1. ZrN(100)/1L InSe junction: ML-r²SCAN+rVV10 with HSE06 band edges (remark: this method failed a lab check) electron injection barrier 0.26 eV
2. ZrN(100)/1L antimonene junction: ML-r²SCAN+rVV10 with HSE06 band edges (remark: this method failed a lab check) electron injection barrier 0.52 eV
3. monolayer MoSSe (S side down) on IrTe2: ML-r²SCAN+rVV10 with HSE06 band edges (remark: this method failed a lab check) electron injection barrier 0.57 eV
4. PdTe2/1L GaSe junction: ML-r²SCAN+rVV10 with HSE06 band edges (remark: this method failed a lab check) electron injection barrier 1.32 eV